Rough figures, taken from calculations and perturbed at random

tetragonal GeO2, Al_Ge-N_O pair
functional: approximate HSE06
remark: Al_Ge–N_O(+4) may not be converged; N_O(+5) can rearrange into a lower defect; N_O(+5) may not be converged; the host may rearrange around N_O(+5)
binding energy at E_F = the valence band's top: 2.9 eV

wurtzite GaN, substitutional Fe on the Ga site directly beside As substituting for N
functional: approximate HSE06
energy lowering upon pairing, As_N(0) + Fe_Ga(0) → As_N–Fe_Ga(0): 0.32 eV

α-Al2O3, C on O's site next to Hf on Al's site
functional: approximate HSE06
transition level above valence band (0/-1): 4.89 eV

periclase (MgO), B_Mg-V_Mg complex
functional: approximate HSE06
binding energy (positive if they attract) (B_Mg(+1) + v_Mg(+1) → B_Mg–v_Mg(+2)): 0.96 eV

silicon, interstitial Cr directly beside Zn at a site normally held by Si
functional: approximate HSE06
ε(0/-1) referenced to the valence band edge: 0.55 eV

BN (F-43m), one C atom in place of a host B atom immediately neighbouring C at a site normally held by N
functional: approximate HSE06
binding energy of the +1 complex: 1.33 eV

zinc-blende InP, nearest-neighbour pair of the Cd_In substitutional defect and the P-on-In substitution
functional: approximate HSE06
neutral binding energy: 1.86 eV

HfZrO4 (Pc), nearest-neighbor pair of substitutional Si on the Hf sublattice and an Al atom occupying a Hf site, an ordered alloy
functional: approximate HSE06
complex binding energy for total charge 0: 0.98 eV

bulk 2H-MoS2, Cl on S's site next to a vacancy of Mo
functional: approximate HSE06
pair binding energy (Cl_S(+1) + v_Mo(-2) → Cl_S–v_Mo(-1)): 2.45 eV

ferroelectric orthorhombic HfO2, nearest-neighbor pair of Zr at a Hf site and C on the O site
functional: approximate HSE06
remark: C_O–Zr_Hf(+6) has rearranged away from the named sites; the host may rearrange around C_O–Zr_Hf(+6); C_O–Zr_Hf(+6) may not be converged; the host may rearrange around C_O–Zr_Hf(+4); C_O–Zr_Hf(+4) may not be converged
transition level for +6/+4 relative to the VBM: 2.71 eV

wurtzite AlN (P63mc), B on Al's site next to a vacancy of Al
functional: approximate HSE06
remark: B_Al–v_Al can rearrange into a lower defect
+1/0 ionization level above the VBM: 1.12 eV

diamond (C), As_C-Sn_C pair
functional: approximate HSE06
remark: As_C–Sn_C(+1) may not be converged
binding energy (positive if they attract) (Fermi level at the valence band's top): -3.06 eV

β-Ga2O3, Zn occupying one Ga site immediately neighbouring Fe occupying one Ga site
functional: approximate HSE06
fixed-charge binding energy (q = +1): 0.44 eV

4H-SiC, P_C-O_i complex
functional: approximate HSE06
remark: P_C–O_i(+1) is lower with its parts further apart; at or just beyond a band edge in HSE06
transition level above valence band (+3/+1): 0.2 eV

2H-WS2, complex of a Cl atom occupying a S site and an O_S substitution
functional: approximate HSE06
binding energy (attraction positive) for Cl_S(0) + O_S(0) → Cl_S–O_S(0): -0.12 eV

cubic Y2O3, Zr at a site normally held by Y directly beside a single O vacancy
functional: approximate HSE06
pair binding energy (Zr_Y(0) + v_O(0) → Zr_Y–v_O(0)): -0.08 eV

Si2N2O (Cmc21), C_N-C_N complex
functional: approximate HSE06
transition level above valence band (-1/-2): 4.2 eV

YF3, interstitial Ga atom [+1], orthorhombic
functional: approximate r2SCAN
migration barrier (along [0 1 0]): 0.67 eV

monoclinic ZrO2 (P21/c), Ca_Zr substitutional defect as a nearest neighbour of a single Ge atom replacing Zr
functional: approximate HSE06
binding energy (attraction positive) for Ca_Zr(-2) + Ge_Zr(-2) → Ca_Zr–Ge_Zr(-4): -0.49 eV

Y3Al5O12 (Ia-3d), migration of interstitial chlorine, garnet, charge +1
functional: approximate r2SCAN
migration enthalpy (in all three dimensions): 1.38 eV

hafnon, HfSiO4, Al-on-Si substitution directly beside N at a site normally held by O
functional: approximate HSE06
binding energy for Al_Si(-1) + N_O(+4) → Al_Si–N_O(+3): 4.23 eV

β-Si3N4, C occupying one Si site in the first coordination shell of Ti occupying one Si site
functional: approximate HSE06
binding energy of the complex formed via C_Si(-1) + Ti_Si(-1) → C_Si–Ti_Si(-2): 0.84 eV

hexagonal La2O3, N on the O site beside a F_O substitution
functional: approximate HSE06
remark: a level of F_O(0) may be missing
binding energy with pair and constituents neutral: 2.72 eV

alpha-SnO (P4/nmm), substitutional In on the Sn site next to a single N atom replacing O
functional: approximate HSE06
binding energy of the complex formed via In_Sn(-1) + N_O(-1) + 2 h⁺ → In_Sn–N_O(0): 0.48 eV